Neural-network predictions for possibly hypothetical materials (not simulated directly).

We ran ML-r2SCAN+U on Tl4In6Cu3NiC2O22 [P63/m] and found that its ω$_{LO}$,max at Γ is 1310 cm-1.
We ran ML-r2SCAN + SOC on ZrO$_{5}$ [#186] and found that its valence-band spin splitting is 0.02 meV.
When Fe3PtSb2 [I-42d] is calculated with ML-r²SCAN, the spin polarization ratio at the Fermi energy (absolute value) is 37.6 %.
We ran ML-r²SCAN on TlGe3TaO9 [P-6c2] and found that its vibrational Helmholtz free energy at 600 K is -65 meV per atom.
When BiInY$_{4}$Se$_{2}$O$_{7}$ [#1] (at 300 kelvin) is calculated with ML-r2SCAN+rVV10, the heat capacity at constant volume (C$_{v}$) is 2.12 MJ/(m³ K).
We ran ML-r²SCAN on a (100) slab of ReY$_{2}$B$_{6}$ [#55] and found that its scalar surface stress ½ Tr f (positive if tensile) is 1.31 N/m.
When Tm$_{2}$O$_{2}$Te [#139] is calculated with ML-r2SCAN shifted to the HSE06 gap, the n (E ∥ c, λ = 589 nm) is 2.48.
We ran ML-r2SCAN+rVV10 on melt-quenched amorphous Zr$_{0.42}$H$_{0.32}$C$_{0.19}$N$_{0.07}$ (density 2.098 g/cm³) (remark: a learned potential made the glass; the potential biases the coordination) and found that its ⟨CN⟩ is 6.1.
When C13H18BrClO3 [P21] is calculated with ML-r²SCAN, the r2SCAN-calculated gap in the absence of spin-orbit effects is 4.11 eV.
When PtPdNb$_{6}$ [#200] is calculated with ML-r²SCAN, the single-crystal elastic constant C12 is 117 GPa.
When YInMo2 [P4/mmm] is calculated with ML-r²SCAN, the optical reflectivity R at 650 nm is 56.0 %.
When RbLiPtF6 [P312] is calculated with ML-r²SCAN, the hole density-of-states effective mass is 24.9 m0.